Every entry in this file is a machine-learned estimate of what the listed functional would return, not a calculated or measured result. Some random noise has been added.

As for CuZn(110) on Sr2TiO4(001) (K2NiF4 structure) with a sheet density of 4.4e14 H atoms per cm² between them (remark: not checked against measurements), the relaxed work of adhesion with ML-r2SCAN comes out at 0.4 J/m².
When ThO2(111) (fluorite structure) coated with Rh(001), with 5.5e14 Ti atoms per square centimetre at the boundary (remark: this method failed a lab check: a work of adhesion's change between two substrates) is treated with ML-r2SCAN+rVV10, the interfacial work of separation (both surfaces relaxed, impurity retained by the one that binds it more strongly) is about 1.9 J/m2.
Property: relaxed film-substrate work of separation; system: WC-ended ζ-Fe2N-type W2C(110) covered first with 10.7 atoms of F per square nanometre and then with W(110) (remark: this method has passed no lab check, and failed one on pairs that react); ML-r2SCAN+rVV10 value: 1.2 J/m².
For the interface between Au(001) and ZnF2(110) (rutile structure) containing C at a dose of 3.9e14 cm^-2 (remark: this method failed a lab check: a work of adhesion's change between two substrates), the relaxed separation energy per unit area expected from ML-r2SCAN+rVV10 is 0.51 J/m².
For Pd(111) deposited over Cl at 6.0 atoms per nm² on polar orthorhombic hafnia-type ZrO2(210) (remark: not checked against measurements), the ML-r2SCAN relaxed work of separation (cost per unit area of detaching the film, with the impurity on the more favourable face) is 0.40 J/m².
The table lists the ML-r2SCAN relaxed work of separation (cost per unit area of detaching the film, with the impurity on the more favourable face) for a layer of CoAl(110) on a substrate of rutile-type TiO2(101) with B at 1/2 monolayer coverage sandwiched between them (remark: not checked against measurements) as about 1.72 J/m².
What does ML-r2SCAN+rVV10 give for the relaxed work of separation (impurity left on the energetically preferred surface) of Na(110) on rock salt-type TaN(001) with H at an areal density of 1.7 nm^-2 trapped beneath the film (remark: this method has passed no lab check, and failed one on pairs that react)? 1.10 J/m2.
The ML-r2SCAN prediction for the relaxed work of separation (cost per unit area of detaching the film, with the impurity on the more favourable face) of an interface holding 0.18 ML of Cr between W(110) and quartz-type SiO2(0001) (remark: not checked against measurements) is 0.1 J/m².
The ML-r2SCAN+rVV10 number for the interfacial work of separation of the interface between Au(111) and W2C(111) (ζ-Fe2N structure) containing 3.1 atoms/nm² of B (remark: this method has passed no lab check, and failed one on pairs that react) is 2.9 J/m².
At the ML-r2SCAN level, the work of separation after relaxation for an overlayer of Hf(0001) on ZrO2(210) (polar orthorhombic hafnia structure) with F impurities at 6.9e14 cm⁻² at the buried interface (remark: not checked against measurements) is 0.81 J/m2.
Q: What is the ML-r2SCAN relaxed film-substrate work of separation for the Li(110)/N-ended Ta2N(-12-11) (ε-Fe2N structure) interface after the addition of a sheet density of 3.9e14 F atoms per cm² (remark: not checked against measurements)? A: 2.2 J/m².
According to ML-r2SCAN, the interfacial work of separation for the In(101)/RuSi(110) (caesium chloride structure) interface after the addition of B impurities at 2.8e14 cm⁻² (remark: not checked against measurements) equals 1.49 J/m².
For Tl(0001) on TaN-ended TaN(11-21) (ε-TaN structure) with an amount of F equivalent to 1.20 ML where the two meet (remark: this method has passed no lab check, and failed one on pairs that react), we find the ML-r2SCAN+rVV10 work of separation after relaxation to be 0.76 J/m2.
Note that the ML-r2SCAN relaxed adhesion energy (work per area to split the interface, minimized over which surface keeps the impurity) for the Cr(110)/Y2O3(110) (bixbyite structure) stack with 1/4 ML of S between the layers (remark: not checked against measurements) is about 0.3 J/m².
Entry for Ce(001) deposited over 1.2e15 Al atoms per square centimetre on TaSi2(10-11) (C40 structure) (remark: this method has passed no lab check, and failed one on pairs that react): ML-r2SCAN+rVV10 work of separation (relaxed separated slabs minus the joined interface, per unit area, with the impurity on its preferred side) = 2.9 J/m².
For the work of separation for Pt(111) on SiO2(001) (α-cristobalite structure) with Cl at 0.45 monolayer coverage trapped beneath the film (remark: this method failed a lab check: a work of adhesion's change between two substrates), the ML-r2SCAN+rVV10 value is about 0.9 J/m².
